Neural-network predictions

PdNd2Si2 (space group P4/mbm), (211) surface / ML-r²SCAN / surface energy: 1.17 J/m²